These calculated values have been blurred a little, so none is exact

We ran approximate HSE06 on Al on Hf's site next to Sr on Hf's site in HfZrO4 (space group Pc) (an ordered alloy) (remark: the host may rearrange around Al_Hf–Sr_Hf(0)) and found that its binding energy (positive if they attract) (between neutral defects) is 1.27 eV.

When S_i migration in rutile GeO2 (q=0) is calculated with approximate HSE06, the migration barrier (along [0 0 1]) is 0.88 eV.

We ran approximate HSE06 on Mg on Hf's site next to Sc on Hf's site in monoclinic HfO2 (space group P21/c) and found that its transition level above valence band (-1/-3) is 1.1 eV.

We ran approximate r2SCAN on Hf_i migration in ordered crystalline InGaZnO4 (q=+4) (remark: In r2SCAN a form with the displaced host atom further from the guest, or the host further rearranged, lies up to 0.9 eV below the lowest compact form) and found that its migration barrier (along [0 1 0]) is 1.7 eV.

When a pair made of a substitutional antimony dopant and a single vacancy in Si is calculated with approximate HSE06 (remark: the host may rearrange around v_Si(-2)), the binding energy (positive if they attract) (Sb_Si(+1) + v_Si(-2) + e⁻ → Sb_Si–v_Si(-2)) is 1.64 eV.

When a pair made of an aluminum atom occupying a gallium lattice site and a nitrogen atom occupying an oxygen lattice site in monoclinic Ga2O3 is calculated with approximate HSE06 (remark: Al_Ga–N_O(+5) may not be converged; Al_Ga–N_O(+4) has rearranged away from the named sites; the host may rearrange around Al_Ga–N_O(+4); the host may rearrange around Al_Ga–N_O(+5)), the transition level below conduction band (+5/+4) is 3.66 eV.

We ran approximate r2SCAN on Fe migration by the interstitial mechanism in Si2N2O (space group Cmc21) (orthorhombic, charge +2, unpaired electrons: 4) and found that its migration barrier (along [0 0 1]) is 0.39 eV.

We ran approximate HSE06 on Cl on Se's site next to N on Se's site in 2H-WSe2 (space group P63/mmc) and found that its binding energy (positive if they attract) (between neutral defects) is 2.05 eV.

We ran approximate HSE06 on a pair made of a germanium atom occupying a gallium lattice site and a zinc atom occupying a gallium lattice site in GaN and found that its binding energy (positive if they attract) (Ge_Ga(+1) + Zn_Ga(-1) → Ge_Ga–Zn_Ga(0)) is 0.12 eV.

We ran approximate HSE06 on Si on As's site next to a vacancy of Ga in zinc-blende GaAs (space group F-43m) (remark: Si_As–v_Ga(0) can rearrange into a lower defect; Si_As–v_Ga can rearrange into a lower defect; v_Ga can rearrange into a lower defect) and found that its binding energy (positive if they attract) (Fermi level at the valence band's top) is 1.28 eV.

When a pair made of a boron atom occupying a magnesium lattice site and a boron atom occupying a magnesium lattice site in MgO is calculated with approximate HSE06, the binding energy (positive if they attract) (B_Mg(-1) + B_Mg(0) → B_Mg–B_Mg(-1)) is 4.43 eV.

When a pair made of a silver atom occupying a zinc lattice site and a sulfur atom occupying an oxygen lattice site in ZnO is calculated with approximate HSE06, the transition level above valence band (+3/0) is 0.86 eV.

We ran approximate HSE06 on a pair made of a titanium atom occupying an aluminum lattice site and interstitial hydrogen in corundum (Al2O3) and found that its binding energy (positive if they attract) (Ti_Al(0) + H_i(+1) → Ti_Al–H_i(+1)) is 0.03 eV.

When vacancy-mediated hafnium diffusion on the yttrium sublattice in rhombohedral YOF (q=-2) is calculated with approximate HSE06, the migration barrier (within the (0 0 1) plane) is 3.34 eV.

We ran approximate HSE06 on a pair made of a boron atom occupying a beryllium lattice site and a boron atom occupying a beryllium lattice site in α-BeO and found that its binding energy (positive if they attract) (B_Be(-1) + B_Be(+1) → B_Be–B_Be(0)) is 1.85 eV.

When a pair made of a boron atom occupying a silicon lattice site and a phosphorus atom occupying a germanium lattice site in zinc blende SiGe (long-range-ordered alloy) is calculated with approximate HSE06 (remark: B_Si–P_Ge(0) can rearrange into a lower defect; B_Si(-1) can rearrange into a lower defect), the binding energy (positive if they attract) (between neutral defects) is 1.71 eV.

We ran approximate HSE06 on Au_i migration in rutile SnO2 (q=+3) and found that its migration barrier (along [0 0 1]) is 0.68 eV.

When a pair made of a niobium atom occupying a molybdenum lattice site and an oxygen atom occupying a sulfur lattice site in 2H-MoS2 is calculated with approximate HSE06, the binding energy (positive if they attract) (Nb_Mo(-1) + O_S(0) → Nb_Mo–O_S(-1)) is 0.03 eV.

We ran approximate HSE06 on a pair made of a phosphorus atom occupying a carbon lattice site and a vanadium atom occupying a silicon lattice site in 4H-SiC (remark: at or just beyond a band edge in HSE06) and found that its transition level above valence band (0/-1) is 3.27 eV.

When a pair made of an oxygen vacancy and interstitial hydrogen in cubic Y2O3 is calculated with approximate HSE06, the binding energy (positive if they attract) (v_O(0) + H_i(-1) → v_O–H_i(-1)) is 0.15 eV.

We ran approximate HSE06 on C_i migration in garnet Y3Al5O12 (q=+4) and found that its migration barrier (in all three dimensions) is 1.77 eV.

We ran approximate HSE06 on a pair made of an arsenic atom occupying a tellurium lattice site and a phosphorus atom occupying a tellurium lattice site in CdTe and found that its binding energy (positive if they attract) (between neutral defects) is 0.45 eV.

When Ar migration by the interstitial mechanism in ZrO2 (space group P21/c) (monoclinic, charge 0) is calculated with approximate r2SCAN, the migration barrier (within the (1 0 0) plane) is 2.02 eV.

When a pair made of a carbon atom occupying a nitrogen lattice site and a carbon atom occupying a silicon lattice site in β-Si3N4 (space group P6_3/m) is calculated with approximate HSE06, the binding energy (positive if they attract) (Fermi level at the valence band's top) is 1.17 eV.